hexagonal Al4 Ca1 Fe6 (space group P-6m2, hexagonal)
functional: ML-DFT (r2SCAN)
B0: 106 GPa

YNi4Ga8 (space group I4/mmm)
functional: ML-DFT (r2SCAN)
B0: 129 GPa

Nb2GaSi3 (space group Amm2)
functional: ML-DFT (r2SCAN)
B0: 167 GPa

cubic As13 Ga10 I3 (space group Pm-3, cubic)
functional: ML-r²SCAN+D4
B0: 59 GPa

tetragonal Al2 C1 O1 (space group P-4m2, tetragonal)
functional: ML-DFT (r2SCAN)
B0: 173 GPa

rhombohedral P14 Si8 Sr3 (space group R3, rhombohedral)
functional: ML-r²SCAN+rVV10
B0: 59 GPa

HgAl2S4 (space group Pnc2)
functional: ML-r²SCAN+rVV10
B0: 45 GPa

InFe2Ag2IrO5 (space group P21/m)
functional: ML-r²SCAN+U
B0: 153 GPa

hexagonal C2 In1 Sb1 Zr4 (space group P-6m2, hexagonal)
functional: ML-DFT (r2SCAN)
B0: 134 GPa

K3ScNp2Te6 (space group C2/m)
functional: ML-r²SCAN+rVV10
B0: 32 GPa

orthorhombic B4 Fe2 Ta1 (space group Cccm, orthorhombic)
functional: ML-DFT (r2SCAN)
B0: 266 GPa

orthorhombic Mg1 N4 Zr6 (space group Cmcm, orthorhombic)
functional: ML-DFT (r2SCAN)
B0: 176 GPa